Crystal	Symmetry	System	Method	Remark	Result
Cu₃Au(111)/TiO₂(001) (anatase structure)	-	-	ML-r2SCAN+rVV10 with HSE06 band edges	-	n-type Schottky barrier 0.22 eV
CsHgF3	Pm-3m	(100) surface, from the bulk band edges	ML-HSE06 hybrid DFT	-	IP 6.43 eV
BaGeO₃	C2/c, monoclinic	point defect Si_Ge	ML-HSE06 hybrid DFT	further charges may be stable	(−1/0) charge transition level above the VBM 5.14 eV
NbAsO5	Pnma	(101) surface, from the bulk band edges	ML-r2SCAN meta-GGA	-	IP 9.03 eV
CaBi₂HfO₆ (calcium bismuth hafnium oxide)	R3, rhombohedral	point defect Al_Hf	ML-r2SCAN with HSE06 band edges	further charges may be stable	(−1/0) charge transition level above the VBM 1.06 eV
MgHf₆N₈ (magnesium hafnium nitride)	Fm3̄m, cubic	-	ML-GGA-PBEsol	-	estimated band gap 0.00 eV
VRuRhGe (vanadium ruthenium rhodium germanide)	I4̄m2, tetragonal	-	ML-r2SCAN meta-GGA	-	ΔHf -0.45 eV atom⁻¹
non-crystalline Si₀.₄₈Mg₀.₄₆Ta₀.₀₆O₀.₈₆₉N₀.₄₆₈	-	-	an ML model of a learned potential	-	mass density 3.28 g/cm3
HfTiS₄ (hafnium titanium sulfide)	C2/m, monoclinic	temperature: 300	ML-r2SCAN meta-GGA	-	isotopically pure average lattice thermal conductivity at 300 K (r2SCAN, BTE) 4.0 W m-1 K-1
a-HfO₂ in contact with monolayer WSe₂	-	-	ML-r2SCAN with hybrid band edges	a learned potential made the glass; this method failed a lab check	CBO (HfO₂ relative to WSe₂) 1.53 eV
(1 7 0) Rh₃Ir₄As₈P₆ surface	P2/m, monoclinic	-	ML-r2SCAN meta-GGA	-	S adsorption energy (r2SCAN) -0.66 eV
Zn₆Fe₃CoF₂₁ (zinc iron cobalt fluoride)	P1, triclinic	-	ML-r2SCAN+U and HSE06	-	optical dielectric constant 2.30